- Pd2AuTa (P4/mmm, No. 123): ML-r²SCAN heat of formation -0.29 eV per atom
- LaAuGa2Si (F-43m): ML-r²SCAN heat of formation -0.52 eV per atom
- Ca9Ga10Te12O48 (F222, No. 22): ML-r²SCAN heat of formation -1.96 eV per atom
- Ti4SnC2Te (P-6m2, No. 187): ML-r²SCAN heat of formation -0.82 eV per atom
- La2Pd4GeSi3 (P-4m2, No. 115): ML-r²SCAN heat of formation -0.92 eV per atom
- Ga2Te2Se (Pm, No. 6): ML-HSE06 heat of formation -0.51 eV per atom
- Ti2Al12Pd9Ru (Imma, No. 74): ML-r²SCAN heat of formation -0.81 eV per atom
- CsGaC9Te2 (P21/c): ML-r²SCAN+rVV10 heat of formation -0.23 eV per atom
- Ba2Mg2GeSi (Fm-3m): ML-r²SCAN heat of formation -0.47 eV per atom
- Na3HoCl6 (P21/c): ML-r²SCAN+rVV10 heat of formation -2.38 eV per atom
- Ca6Al6Zn2Co3Sn (P63mc): ML-r²SCAN heat of formation -0.32 eV per atom
- TbTmCl6 (C2, No. 5): ML-r²SCAN+rVV10 heat of formation -2.66 eV per atom